At the ML-HSE06 + SOC level, the junction between MgSe and In$_{x}$Al$_{1-x}$P (x = 0.875) on a (001) InP substrate (remark: this method failed a lab check) shows a VBM of MgSe relative to In$_{0.875}$Al$_{0.125}$P of -1.33 eV.